Properties predicted by machine learning for possibly hypothetical materials:

Q: What does ML-r²SCAN+rVV10 give for monolayer ZrNCl on Ag(111)?
A: The unrelaxed work of separation is 0.42 J/m².

Q: What does ML-DFT (r2SCAN) give for AuIn$_2$/Si (110), with B segregated at the interface?
A: The interface energy is 1.07 J/m².

Q: What does ML-DFT (r2SCAN) give for a neutral vacancy on the Zr sublattice in VZr$_4$Se$_8$ in C2/m (in the zirconium-rich limit)?
A: The defect formation energy is 3.06 eV.

Q: What does ML-DFT (r2SCAN) give for Os in the W matrix (T = 600 K)?
A: The free energy of segregation to grain boundaries is -1.23 eV.

Task: estimate the ML-DFT (r2SCAN) result for Cu12AsSe3S2 in P-1.
Answer: estimated band gap 0.00 eV

Q: What does ML-DFT (r2SCAN) give for Bi$_2$Cu$_4$U$_2$Ba$_5$S$_{14}$ in Immm?
A: The electronic permittivity by r2SCAN is 8.2.

Q: What does ML-DFT (r2SCAN) give for SiO$_2$/HfO$_2$ (amorphous, oxide dipole layer with Ba/Zr = 50/50, Ba + Zr dose: 3.6×10¹⁴ atoms/cm²) (remark: a learned potential made the glass; this method failed a lab check; the HfO2 is largely crystalline)?
A: The threshold shift is -0.860 V.

Q: What does ML-DD-RSH-CAM give for a vacancy on the Ag sublattice in AlAgSi$_2$O$_6$ in C2/c (remark: further charges may be stable)?
A: The transition level above valence band (0/-1) is 2.08 eV.

Q: What does ML-DFT (r2SCAN) give for GaNa$_6$P$_3$ in P$\bar{1}$ (remark: without LO-TO splitting)?
A: The top optical phonon is 347 cm⁻¹.

Q: What does ML-r²SCAN+U give for NiCa$_2$Sb$_2$P$_2$O$_{12}$ in C2?
A: The mean electron mass is 1.75 electron masses.

Task: estimate the ML-DFT (r2SCAN) result for RaScF5 in Immm.
Answer: mean electron mass 5.4 electron masses

Q: What does ML-r²SCAN+rVV10 give for Cd$_2$MgO$_3$ in Cmcm?
A: The shear modulus is 34.8 GPa.

Task: estimate the ML-r²SCAN+rVV10 with HSE06 band edges result for tetragonal SrMoO$_4$ (112) with a hexagonal WN (10$\bar{1}$0) overlayer (remark: this method failed a lab check).
Answer: electron barrier 1.23 eV

Q: What does ML-r²SCAN+rVV10 give for bilayer CoSb2F12 (remark: this method failed a lab check)?
A: The work of separation is 0.295 J/m².

Task: estimate the ML-r²SCAN+rVV10 result for amorphous Si16Ge16As22Te46 (remark: a learned potential made the glass).
Answer: formation energy 0.06 eV/atom

Task: estimate the ML-DFT (r2SCAN) result for SrPd2Mg10 in Fmmm.
Answer: plasma frequency 4.83 eV

Task: estimate the ML-r²SCAN+rVV10 result for monolayer h-BN on Ru(11-20).
Answer: unrelaxed work of separation 1.19 J/m²

Task: estimate the ML-r²SCAN+rVV10 result for 70.9In$_2$O$_3$-29.1HfO$_2$ glass (mol%) (remark: a learned potential made the glass).
Answer: density 7.36 g/cm³

Task: estimate the ML-DFT (r2SCAN) result for K8Al2O7 in Pa-3.
Answer: electronic permittivity by r2SCAN 2.59

Q: What does ML-r²SCAN+U give for CrDyTeO$_6$ in P$\bar{3}$1c (remark: without LO-TO splitting)?
A: The top optical phonon is 748 cm⁻¹.

Task: estimate the ML-r²SCAN+U result for a Ti$_2$MnV$_2$O$_9$H(10$\bar{1}$) slab in P2$_1$/m (from the bulk band edges).
Answer: ionization potential 4.79 eV

Task: estimate the ML-DFT (r2SCAN) result for Li$_3$SeI in Pm$\bar{3}$m.
Answer: energy of formation -1.36 eV per atom

Task: estimate the ML-DFT (r2SCAN) result for a Cu$_3$Sb$_2$(201) slab in Pnma.
Answer: surface energy 0.59 J/m²

Task: estimate the ML-DFT (r2SCAN) result for Sn$_3$Fe$_5$In$_2$Mn$_5$Ti$_5$ in I4mm.
Answer: estimated band gap 0.00 eV

Q: What does ML-r²SCAN+rVV10 give for Mn$_{15}$MgCa$_8$As$_{16}$ in Cm?
A: The energy of formation is -0.88 eV per atom.

Q: What does ML-r²SCAN+rVV10 give for trigonal PtSe$_2$ (0001) with a rock-salt CdO (100) overlayer (remark: this method failed a lab check)?
A: The work of separation is 0.57 J/m².

Task: estimate the ML model of a dielectric-dependent hybrid + SOC result for the interface of SrHf$_x$Ti$_{1-x}$O$_3$ (x = 0.75) with K$_x$Ag$_{1-x}$SbO$_3$ (x = 0.5), strained to SrHf$_{0.75}$Ti$_{0.25}$O$_3$ (001) (remark: this method failed a lab check).
Answer: hole barrier from the first layer into the second -0.75 eV

Q: What does ML-r²SCAN+rVV10 give for the interface between Pb (111) and SrHfO$_3$ (001) (remark: this method failed a lab check)?
A: The work of separation is 0.59 J/m².

Task: estimate the ML-r²SCAN+rVV10 result for C$_{12}$H$_6$F$_2$N$_2$O$_4$Mg in Fdd2.
Answer: shear modulus 8.5 GPa

Q: What does ML-DFT (r2SCAN) give for NiN3 in Immm?
A: The resistivity at 300 K is 28.8 μΩ cm.

Q: What does ML-r²SCAN+rVV10 give for cubic LaH$_2$ (111) with an α-MoB (001) overlayer (remark: this method failed a lab check)?
A: The work of separation is 2.42 J/m².

Q: What does ML-r²SCAN with HSE06 band edges give for Ru substituting for O in AlLa$_3$O$_6$ in Cmc2$_1$ (remark: further charges may be stable)?
A: The transition level above valence band (0/-1) is 3.34 eV.